Surrogate-model predictions

crystal & space group & system & functional & remark & result \\
\hline
ZrO2 & - & Y(i) [+3], tetragonal & ML-estimated r2SCAN & - & activation energy for migration 2.44 eV \\
3C-SiC & - & Ni_Si substitutional defect immediately neighbouring a single B atom replacing C & surrogate HSE06 & - & charge-neutral pair binding energy 1.41 eV \\
zinc-blende GaAs & - & complex of substitutional Al on the Ga sublattice and interstitial As & ML-estimated HSE06 & shallow levels aren't counted & ε(+2/+1) above the valence band maximum 0.02 eV \\
wurtzite ZnO & - & one Y atom in place of a host Zn atom in the first coordination shell of interstitial Zn & estimated HSE06 & - & binding energy of the pair in charge state +3 -0.9 eV \\
HfO2 & Pca21 & Si on O's site next to W on Hf's site & surrogate HSE06 & shallow levels aren't counted & position of the -2/-3 level above the VBM 5.16 eV \\
sapphire (Al2O3) & - & Be_Al substitution paired with a Ge atom occupying an Al site & ML-HSE06 & - & fixed-charge binding energy for Be_Al(-1) + Ge_Al(-1) → Be_Al–Ge_Al(-2) -0.25 eV \\
argutite (GeO2) & - & P_Ge substitutional defect paired with the Li_Ge substitutional defect at nearest-neighbour distance & ML-HSE06 & shallow levels aren't counted & transition level above valence band (-1/-2) 1.52 eV \\
TiN & Fm-3m & Zn_N–V_N pair, rock-salt & surrogate r2SCAN & - & migration barrier 3.53 eV \\
hexagonal La2O3 & - & extra, interstitial iron atom beside niobium in place of one lanthanum atom & surrogate HSE06 & shallow levels aren't counted & +3/+2 charge-state transition energy above the VBM 3 eV \\
bixbyite In2O3 & Ia-3 & nearest-neighbor pair of a N atom occupying an O site and substitutional Cu on the In sublattice & estimated HSE06 & - & binding energy evaluated at the host's own trapped hole's level 2.36 eV \\
wurtzite AlN & - & nearest-neighbor pair of Fe replacing an Al atom and a C atom occupying an Al site & ML-HSE06 & - & binding energy at E_F = the valence band's top -0.09 eV \\
rock-salt MgO & - & In in place of one Mg atom paired with a Mn_Mg substitution & surrogate HSE06 & shallow levels aren't counted & CBM-referenced depth of ε(0/-1) 0.28 eV \\
bulk hexagonal BN & - & N vacancy beside a Cl atom occupying a N site & ML-HSE06 & shallow levels aren't counted & ε(+3/+2) referenced to the valence band edge 0.98 eV \\
InGaZnO4 & P2/m & single Ca atom replacing Ga and Fe at an interstitial site side by side, an ordered alloy & ML-HSE06 & shallow levels aren't counted & +3/+2 charge-state transition energy above the VBM 0.34 eV \\
Hf0.5Zr0.5O2 in hafnia's polar orthorhombic form, with Hf and Zr in alternate (001) planes & - & B_Hf-Ti_Hf complex & ML-HSE06 & - & binding energy (positive if they attract) (Fermi level at mid-gap) 0.36 eV \\
quartz (SiO2) & P3221 & interstitial F atom with Li substituting for Si as its nearest neighbour & ML-HSE06 & - & complex binding energy for total charge +2 1.55 eV \\
wurtzite GaN & P63mc & H atom at an interstitial site beside Se in place of one N atom & surrogate HSE06 & - & defect-pair binding energy for Se_N(+1) + H_i(+1) → Se_N–H_i(+2) -0.51 eV \\
rutile SnO2 & P42/mnm & substitutional Si on the Sn site paired with the Ta_Sn substitutional defect at nearest-neighbour distance & ML-HSE06 & shallow levels aren't counted & ε(+2/+1) above the valence band maximum 0.21 eV \\
zinc-blende GaSb & F-43m & S on the Sb site beside a Cd_Ga substitution & ML-HSE06 & - & E_B (neutral) 1.44 eV \\
silicon & - & interstitial Fe and a single Si vacancy on neighbouring sites & ML-estimated HSE06 & shallow levels aren't counted & -1/-2 thermodynamic level (from VBM) 1.1 eV \\
diamond-cubic Ge & Fd-3m & nearest-neighbour configuration of an interstitial Cl atom and an extra Cr atom between lattice sites & ML-HSE06 & - & binding energy with the Fermi level at the conduction band's bottom 0.93 eV \\
2H-WS2 & - & substitutional Re on the W site as a nearest neighbour of interstitial K & ML-predicted HSE06 & - & binding energy of the 0 complex 0.46 eV \\
orthorhombic Si2N2O & - & Se_N-Co_i pair & surrogate HSE06 & - & binding energy in the neutral charge state 1.9 eV \\
SiGe, ordered as zinc blende (the real alloy is random) & - & N_Ge-H_i complex & ML-predicted HSE06 & - & binding energy of the neutral pair 2.28 eV \\
zinc-blende InP & - & nearest-neighbor pair of substitutional Cd on the In sublattice and Ca replacing an In atom & ML-estimated HSE06 & - & fixed-charge binding energy (q = -1) 0 eV \\
zinc-blende GaP & - & Cl_P-Ni_i complex & surrogate HSE06 & - & energy gain upon Cl_P(+1) + Ni_i(0) → Cl_P–Ni_i(+1) 0.28 eV \\
diamond & - & first-neighbour pair formed by an interstitial K atom and Lu substituting for C & ML-predicted HSE06 & - & binding energy of the complex formed via Lu_C(+1) + K_i(+1) → Lu_C–K_i(+2) 0.81 eV \\
BAs & F-43m & vanadium interstitial migration, zinc-blende, q = +2 & ML-estimated hybrid DFT (HSE06) & - & migration barrier 2.81 eV \\
β-Si3N4 & - & complex of a Br atom occupying a N site and a K_i interstitial & ML-HSE06 & - & binding energy (positive if they attract) (between neutral defects) 1.19 eV \\